Estimated by a model fitted to DFT

Task: estimate the ML-predicted r2SCAN+rVV10 result for AgMg(110) on TiAl-ended Ti3AlC(111) (antiperovskite structure) (remark: this method has passed no lab check, and failed one on pairs that react).
Answer: work of separation W<sub>sep</sub> 2.67 J m-2

Task: estimate the ML-predicted r2SCAN+rVV10 result for R-3m Cs2O(10-14) on Fm-3m K2SiF6(110).
Answer: work of separation W<sub>sep</sub> 0.38 J m-2

Task: estimate the ML-predicted r2SCAN+rVV10 result for TiAl(101) on WSi-ended W5Si3(110) (W5Si3 structure) (remark: this method has passed no lab check, and failed one on pairs that react).
Answer: work of separation W<sub>sep</sub> 4.14 J m-2

Task: estimate the ML-predicted r2SCAN+rVV10 result for C2/m Al2O3(100) on R-3m RbHoS2(0001).
Answer: work of separation W<sub>sep</sub> 0.19 J m-2

Q: What does ML-predicted r2SCAN+rVV10 give for R-3m Pt2Te3(0001) on Cmcm YGe3(001)?
A: The work of separation W<sub>sep</sub> is 0.85 J m-2.

Q: What does ML-predicted r2SCAN+rVV10 give for a SnO<sub>2</sub>(100) [P4<sub>2</sub>/mnm]/GaN(10-10) [P6<sub>3</sub>mc] junction?
A: The work of separation W<sub>sep</sub> is 0.9 J m-2.

Task: estimate the ML-predicted r2SCAN+rVV10 result for P-6m2 WC(10-11) on R-3 ZnTiO3(10-14) (remark: this method failed a lab check: work of separation).
Answer: work of separation W<sub>sep</sub> 2.35 J m-2

Q: What does ML-predicted r2SCAN+rVV10 give for a B<sub>13</sub>C<sub>2</sub>(0001) [R-3m]/LaS(100) [Fm-3m] junction?
A: The work of separation W<sub>sep</sub> is 1.89 J m-2.